Learned estimates of DFT results for known or invented materials.

We ran ML-DD-RSH-CAM on Vac_{As} in ordered BeGeAs1.5P0.5 [C2] (remark: further charges may be stable) and found that its transition level above valence band (+1/0) is 0.41 eV.

When Ba4Zn4Ag3Ge8Pd [I-4m2] is calculated with ML-r2SCAN, quasi-harmonic to first order, the mean linear thermal expansion at 300 K by r2SCAN is 17.0 10⁻⁶/K.